# Machine-learning estimates for known or invented materials

crystal; space group; case; theory; remark; result
VRh on top of Si(001), with segregated Hf; -; -; ML-DFT-r2SCAN; -; γ_int -0.47 J m⁻²
InAs–In0.625Al0.375As0.875Sb0.125 heterointerface, strained to GaSb (001); -; -; ML-HSE06 with spin–orbit coupling; this method failed a lab check; conduction band step from InAs to In0.625Al0.375As0.875Sb0.125 0.46 eV
Ir(001)/Ti2N(110) (anti-rutile structure); -; -; ML-r2SCAN+rVV10; this method failed a lab check; interfacial work of separation 5.09 J m⁻²
Ti8Al2Bi; P63mc, hexagonal; -; ML-DFT-r2SCAN; -; heat of formation -0.22 eV per atom
Ca3Zr6Si12Ir3Pt; P1, triclinic; (101) surface; ML-DFT-r2SCAN; -; WF 3.97 eV
LaVO4; I41/amd; interstitial H; ML-DFT-HSE06; further charges may be stable; trap level Et − Ev (0/+) 3.29 eV
YScSe3; Cmcm, orthorhombic; -; ML-DFT-r2SCAN; -; average lattice thermal conductivity κL at room temperature without isotope scattering (Boltzmann transport equation, r2SCAN) 2.13 W/m-K
PdP; R-3m; (10-14) surface; ML-DFT-r2SCAN; -; γ_surf 0.67 J m⁻²
PaVSiO6; P312; -; ML-DFT-r2SCAN; -; shear modulus 92 GPa
Y3PtSn; Pnma, orthorhombic; neutral Sn monovacancy (V_{Sn}), Sn-rich; ML-r2SCAN+rVV10; -; E_f 3.18 eV
amorphous SiO2/HfO2 interface modified by an oxide layer of 50 at.% Li and 50 at.% Nd on a cation basis; -; -; ML-DFT-r2SCAN; "a learned potential made the glass; this method failed a lab check; the HfO2 is largely crystalline"; change in threshold voltage -0.734 V
ScMnInHgS4; Pnma, orthorhombic; (111) surface; ML-r2SCAN+rVV10; -; γ_surf 0.55 J m⁻²